# ML estimates

[ML-r²SCAN+U] Hf3CuTe3O13 (No. 7): hole mass = 10.9 m_e
[ML-DFT (r2SCAN)] Ca-Ni-Al compound CaNi4Al8 (No. 139): plasma frequency = 4.20 eV
[ML-r²SCAN+U and HSE06] strontium nickel oxide (Sr4NiO5) (No. 59): electronic permittivity = 3.64
[ML-hybrid DFT (HSE06)] strontium tin arsenide (Sr2SnAs2) (No. 1), v_As (remark: further charges may be stable): transition level above valence band (+1/0) = 0.71 eV